Estimates, from a fitted model

Columns: ML-estimated thermal conductivity [W/(m K)]; ML-estimated volume per atom [Å³ per atom]
CuEuSeO 2.04 17.25
Zn₂Si 8.5 17.36
Rb₀.₆Cs₁.₄HfMo₃O₁₂ (space group Cc, no. 9) 1.63 18.54
Mo0.95P0.05F6 1.52 14.52
ZnSnP0.26As1.74 2.50 24.8
NiCo₂Se₄ 2.06 16.38
Na3CeZnSe4 1.03 25.4
Fe₀.₉Co₀.₁Pd₃ 44.1 14.16
Cr₂Ti₄Te₁₁ 3.22 25.6
Al₂Mg₃Na₂Br₁₄ 0.68 30.0
WAg₂Ga₂S₆ 0.92 21.5
Al2SiO4.09F1.75H0.25 8.3 9.42
CuP₃ (space group Im3̄, no. 204) 6.3 17.42
Ti₄La₂O₁₁ 2.20 12.30
GaCsF₄ 1.65 16.83
AlI 1.79 32.6
HoPO₃ 3.72 13.13
ZnCaBaSb₂ 1.09 31.1
HfSe₅ 3.38 25.6
ordered KSe₀.₅S₁.₅ 0.88 28.9
Cu0.55Ag0.4In0.96Ga0.04Te2 (space group I-42d) 1.66 30.9
Y₆Br₇ 1.49 29.5
Fe₂Pb₄H₂S₆O₁₇ 1.32 13.89
CrTe₀.₈₈Sb₀.₁₂ 2.47 21.9